Machine-learning estimates, not calculations

formula; system; functional; result
4H-SiC; S occupying one C site and Sb substituting for Si side by side; estimated HSE06; binding energy (positive if they attract) (Fermi level at the valence band's top) -1.49 eV
monoclinic HfO2; complex of the Ca_Hf substitutional defect and interstitial N at nearest-neighbour separation; estimated HSE06; binding energy (positive if they attract) (between neutral defects) 3.77 eV